Machine-learning estimates, not calculations

{"compound": "fcc Co (111)/LuNbO₄ (010) interface", "method": "surrogate r2SCAN+rVV10", "remark": "this method failed a lab check: work of separation", "work per unit area to separate the interface into two free surfaces [J m-2]": 0.91}